ML estimates

| crystal | theory | remark | Ec − EF at the interface [eV] |
|---|---|---|---|
| TaN(110) contact to PdSe2 monolayer | ML-r2SCAN+rVV10 with HSE06 band edges | this method failed a lab check | 1.19 |
| monolayer MoSSe (S side down) on In(101) | ML-r2SCAN+rVV10 with HSE06 band edges | this method failed a lab check | 0.18 |
| Bi(01-12) contact to h-BN monolayer | ML-r2SCAN+rVV10 with HSE06 band edges | this method failed a lab check | 2.90 |
| NbS2 contact to BiOCl monolayer | ML-r2SCAN+rVV10 with HSE06 band edges | this method failed a lab check | 1.57 |
| TiTe2 contact to WSSe monolayer (Se side down) | ML-r2SCAN+rVV10 with HSE06 band edges | this method failed a lab check | 1.63 |
| Os(10-10) contact to GaTe monolayer | ML-r2SCAN+rVV10 with HSE06 band edges | this method failed a lab check | 0.85 |
| monolayer MoS2 on Pt(100) | ML-r2SCAN+rVV10 with HSE06 band edges | this method failed a lab check | 0.91 |
| NiTe2 contact to InSe monolayer | ML-r2SCAN+rVV10 with HSE06 band edges | this method failed a lab check | 0.55 |
| Ni(100) contact to GaTe monolayer | ML-r2SCAN+rVV10 with HSE06 band edges | this method failed a lab check | 0.76 |
| In(101) contact to Bi2Te3 monolayer | ML-r2SCAN+rVV10 with HSE06 band edges | this method failed a lab check | -0.78 |
| ZrSiTe contact to PdS2 monolayer | ML-r2SCAN+rVV10 with HSE06 band edges | this method failed a lab check | 0.93 |
| monolayer ZrSe2 on TiTe2 | ML-r2SCAN+rVV10 with HSE06 band edges | this method failed a lab check | 0.26 |
| TiTe2 contact to GaSe monolayer | ML-r2SCAN+rVV10 with HSE06 band edges | this method failed a lab check | 1.58 |
| monolayer ZrSe2 on Zn(0001) | ML-r2SCAN+rVV10 with HSE06 band edges | this method failed a lab check | 0.25 |
| Tl(0001) contact to MoSSe monolayer (Se side down) | ML-r2SCAN+rVV10 with HSE06 band edges | this method failed a lab check | 0.45 |
| monolayer PtTe2 on As(0001) | ML-r2SCAN+rVV10 with HSE06 band edges | this method failed a lab check | 0.44 |
| Ni(111) contact to MoSSe monolayer (Se side down) | ML-r2SCAN+rVV10 with HSE06 band edges | this method failed a lab check | 0.92 |
| MoSi2(110) contact to MoSSe monolayer (S side down) | ML-r2SCAN+rVV10 with HSE06 band edges | this method failed a lab check | 0.38 |
| monolayer MoSi2N4 on Pt3Sn(111) | ML-r2SCAN+rVV10 with HSE06 band edges | this method failed a lab check | 0.95 |
| PtTe2 contact to GeS monolayer | ML-r2SCAN+rVV10 with HSE06 band edges | this method failed a lab check | 1.18 |
| Sn(100) contact to GeSe monolayer | ML-r2SCAN+rVV10 with HSE06 band edges | this method failed a lab check | 0.90 |
| W(110) contact to Bi2Se3 monolayer | ML-r2SCAN+rVV10 with HSE06 band edges | this method failed a lab check | -0.43 |
| TaSe2 contact to GaTe monolayer | ML-r2SCAN+rVV10 with HSE06 band edges | this method failed a lab check | 1.66 |
| Al(110) contact to BiOCl monolayer | ML-r2SCAN+rVV10 with HSE06 band edges | this method failed a lab check | -0.41 |
| CoSi2(111) contact to WSi2N4 monolayer | ML-r2SCAN+rVV10 with HSE06 band edges | this method failed a lab check | 1.93 |
| monolayer WS2 on VTe2 | ML-r2SCAN+rVV10 with HSE06 band edges | this method failed a lab check | 1.06 |
| monolayer MoSSe (Se side down) on Mo(100) | ML-r2SCAN+rVV10 with HSE06 band edges | this method failed a lab check | 0.82 |
| monolayer h-BN on Td-WTe2 | ML-r2SCAN+rVV10 with HSE06 band edges | this method failed a lab check | 3.49 |
| ZrSiTe contact to WSi2N4 monolayer | ML-r2SCAN+rVV10 with HSE06 band edges | this method failed a lab check | 1.90 |
| monolayer PtTe2 on Ti(10-11) | ML-r2SCAN+rVV10 with HSE06 band edges | this method failed a lab check | 1.17 |
| TaN(110) contact to HfSe2 monolayer | ML-r2SCAN+rVV10 with HSE06 band edges | this method failed a lab check | 0.14 |
| Al(100) contact to PtS2 monolayer | ML-r2SCAN+rVV10 with HSE06 band edges | this method failed a lab check | 1.09 |